According to ML-HSE06 + SOC, the junction between InP and AlAs grown on AlAs(110) (remark: this method failed a lab check) has a conduction band offset (AlAs relative to InP) of 0.29 eV.
According to ML-r²SCAN, Ag3Zn5 (Fmmm) has a formation energy from the elements of -0.02 eV per atom.
At the ML-r²SCAN level, one zinc and one lanthanum atom with their lattice sites swapped in La3Zn (Pnma) (charge: 0) shows a formation energy of a close antisite pair of 1.43 eV.
At the ML-r²SCAN level, the (131) surface of Sr3Mg2Ag4 (C2/m) shows a work function Φ of 3.00 eV.
According to ML-r2SCAN+rVV10 with HSE06 band edges, Cs2TeBr6(100) [Fm-3m]/LaAlO3(11-20) [R-3c], fit 2 has a valence band offset (Cs2TeBr6 relative to LaAlO3) of 0.67 eV.
At the ML-r2SCAN+rVV10 level, In0.47Ge0.23Mg0.22Sn0.08O1.55 glass (remark: a learned potential made the glass) shows a density of 5.69 g/cm3.
At the ML-r2SCAN+rVV10 level, germanium hafnium oxynitride glass (Ge0.95Hf0.05O0.918N0.721) (remark: a learned potential made the glass) shows an energy of formation ΔEf of -1.12 eV per atom.
At the ML-r²SCAN level, NaSrB3S6 (Cc) (remark: without LO-TO splitting) shows a maximum zone-center phonon frequency (no LO-TO splitting) of 974 cm-1.
At the ML-r²SCAN level, Al3Ga3Co2O12 (P1) (temperature: 300) shows an average lattice thermal conductivity κL at 300 K without isotope scattering (Boltzmann transport equation, r2SCAN) of 20.4 W m-1 K-1.
According to ML-r2SCAN+rVV10, a (2 1 0)-oriented surface of CsSnPS4 (Pnma) has a surface energy σ of 0.22 J/m².
According to ML-r2SCAN+rVV10 with HSE06 band edges, ScAl3N4(010) [Cm] [wurtzite (11-20)]/LaAsTe(001) [Pnma] has a valence band offset (ScAl3N4 relative to LaAsTe) of -2.45 eV.
According to ML-r²SCAN, crystalline N on top of a-Al2O3 (remark: a learned potential made the glass; this method failed a lab check) has an effective work function (EWF) of 4.32 eV.